Machine-learning estimates for materials that may not exist (not calculations)

ML-PBE0 predicts that Li2CaP4O12 (space group P4/nbm, no. 125) has an estimated VBM–CBM gap of 8.5 eV.

ML-DD-r2SCANH with spin-orbit coupling predicts that Cs2CdU3S8 (space group R3m, no. 160) has an estimated VBM–CBM gap of 2.1 eV.

ML-DFT-HSE06 predicts that YScAl2O6 (space group Pmc2_1, no. 26) has an estimated VBM–CBM gap of 6.6 eV.

ML-DFT-HSE06 predicts that Cs2TiI2Cl4 (space group I4/mmm, no. 139) has an estimated VBM–CBM gap of 2.3 eV.

ML-GW (G0W0 from r2SCAN) gives ordered Sn0.8Ge0.2Se (space group I4, no. 79) an estimated VBM–CBM gap of 0.6 eV.

an ML model of an optimally tuned hybrid predicts that ordered Rb0.5K0.5H (space group R-3m, no. 166) has an estimated VBM–CBM gap of 5.8 eV.

ML-DFT-HSE06 gives K7Mo3O13 (space group Cmc2_1, no. 36) an estimated VBM–CBM gap of 3.1 eV.

ML-DFT-HSE06 gives Al3RuO6 (space group R32, no. 155) an estimated VBM–CBM gap of 2.2 eV.